Please note that all values here are machine-learned estimates of the indicated method's results, not actual calculations or measurements. Some random noise has been added.

The predicted binding energy (positive if they attract) (between neutral defects) for the (As_Ge–Pt_Si) defect complex in zincblende SiGe (No. 216, alloy with ordered site occupancy), using surrogate DFT-HSE06, is 1.46 eV.
For reference, the surrogate DFT-HSE06 association energy (positive means attraction) for neutral pair from neutral constituents for a pair made of an interstitial F atom and an interstitial Ta atom in zincblende SiGe (ordered alloy) is 1.3 eV.
Surrogate DFT-HSE06 puts the E_b (positive means attraction) for neutral defects for Nb on Si's site next to Sn on Ge's site in zinc-blende SiGe (F-43m, an ordered alloy) at about 0.4 eV.
In surrogate DFT-HSE06, the binding energy of the complex (neutral defects, positive if bound) associated with a complex of a substitutional carbon atom and a substitutional sodium atom in Si-I is about 1.6 eV.
Using surrogate DFT-HSE06, we find that the E_b (neutral defects, isolated defects minus complex) for Cr on Ge's site next to interstitial Li in zinc-blende SiGe (F-43m, an ordered alloy) is 1.6 eV.
Within surrogate DFT-HSE06, the incremental binding energy (separate cluster and interstitial minus the combined complex, all neutral) for the Ti_i defect added to a monovacancy with four S substituted in its first shell in diamond cubic Si (Fd-3m) comes to 0.9 eV.
The short answer is that the surrogate DFT-HSE06 association energy (neutral pair from neutral constituents, > 0 is attractive) for the complex formed by an Ag interstitial defect and a Cr interstitial defect (Ag(i)–Cr(i)) in diamond cubic Si is 0.63 eV.
In this work, the incremental binding energy (separate cluster and interstitial minus the combined complex, all neutral) for the complex formed when S at an interstitial site joins a monovacancy with three Bi substituted in its first shell in germanium at the surrogate DFT-HSE06 level is 1.9 eV.
As for a defect pair of a F substitutional on Si and a Bi substitutional on Si in zinc-blende Si0.5Ge0.5 (No. 216, an ordered alloy), the binding energy (positive if they attract) (between neutral defects) with surrogate DFT-HSE06 comes out at 1.1 eV.
Modelling the In_{Si}–Nbᵢ center in Si with surrogate DFT-HSE06, one finds that the binding energy of the complex for neutral defects (energy released on pairing) is 1.65 eV.
Here the interstitial detachment energy (cost of moving the added interstitial far from the cluster, all species neutral) for the defect in diamond cubic silicon (Fd$\bar{3}$m) made by adding interstitial Cr to the BiV complex is given by surrogate DFT-HSE06 as about 2.05 eV.
For the binding energy Eb (positive if bound) for neutral pair from neutral constituents of the Cl-Si pair (Cl_i–Si_Ge) in diamond-cubic germanium, surrogate DFT-HSE06 yields 0.5 eV.
